{"formula": "trigonal Li3LaP2", "sg": "No. 164", "case": "P/Li site exchange, charge: 0", "xc": "ML-r2SCAN+rVV10", "energy to exchange two nearby atoms [eV]": 3.91}